Machine-learning estimates, not calculations

Crystal  Space group  Case  Theory  Remark  Result
Ge  -  $\mathrm{Cl_{Ge}}$–$\mathrm{P_{Ge}}$ pair  surrogate HSE06  shallow levels aren't counted  transition level above valence band (+2/+1) 0.3 eV
antiferrodistortive O$_3$SrTi  -  $\mathrm{Ge_{Sr}}$–$\mathrm{Va_{Ti}}$ pair  ML-predicted HSE06  -  binding energy (positive if they attract) (Ge_Sr(+2) + v_Ti(-4) → Ge_Sr–v_Ti(-2)) 0.9 eV
InP  -  $\mathrm{Ga_{P}}$–$\mathrm{N_{P}}$ pair  ML-HSE06  -  binding energy (positive if they attract) (Ga_P(-2) + N_P(0) → Ga_P–N_P(-2)) 0.19 eV
GaP  -  interstitial arsenic diffusion, charge state +1  ML-predicted r2SCAN  -  migration barrier 0.62 eV
bixbyite In2O3  Ia-3  vacancy of O next to interstitial Co  estimated HSE06  shallow levels aren't counted  transition level above valence band (+2/+1) 2.19 eV
ordered crystalline GaInO$_4$Zn  -  interstitial sulfur diffusion, charge state -2  ML-estimated r2SCAN  -  migration barrier 1.16 eV
wurtzite AlN  P63mc  Fe on Al's site next to a vacancy of Al  ML-estimated HSE06  shallow levels aren't counted  transition level above valence band (-3/-4) 5.04 eV
m-HfO$_2$  -  $\mathrm{Ag_{Hf}}$–$\mathrm{As_{O}}$ pair  estimated HSE06  shallow levels aren't counted  transition level above valence band (-2/-3) 3.33 eV